ML-r2SCAN+rVV10 predicts that CuC4N10Ag10Br2 [P-1] has a Pugh's ratio B/G of 4.16.
ML-DFT (r2SCAN) predicts that orthorhombic O5 Sn2 Sr1 [Pnma, No. 62] has a Pugh's ratio B/G of 2.10.
ML-DFT (r2SCAN) gives tetragonal C2 Ca1 Co1 La1 [I-4m2, No. 119] a Pugh's ratio B/G of 2.43.
ML-DFT (r2SCAN) gives cubic Co1 Pt1 Zn2 [Fm-3m, No. 225] a Pugh's ratio B/G of 2.89.
ML-r2SCAN+U predicts that orthorhombic In1 Mn1 O4 [Cmcm, No. 63] has a Pugh's ratio B/G of 2.07.
ML-r2SCAN+U gives AgEr3(CO3)4 [R32] a Pugh's ratio B/G of 3.51.
ML-DFT (r2SCAN) predicts that orthorhombic Ac9 Ge2 Se6 Sn1 [Fddd, No. 70] has a Pugh's ratio B/G of 1.73.
ML-DFT (r2SCAN) predicts that YAsSe [Pnma] has a Pugh's ratio B/G of 1.49.
ML-r2SCAN+U gives tetragonal Ir9 O23 S1 [P42/mnm, No. 136] a Pugh's ratio B/G of 2.40.
ML-DFT (r2SCAN) gives rhombohedral Nb2 Ni3 Sn2 [R3m, No. 160] a Pugh's ratio B/G of 3.05.
ML-DFT (r2SCAN) gives tetragonal Ag1 Mg4 Y5 [P4/mmm, No. 123] a Pugh's ratio B/G of 1.86.
ML-r2SCAN+rVV10 gives orthorhombic Bi4 Te1 Y5 [Immm, No. 71] a Pugh's ratio B/G of 1.62.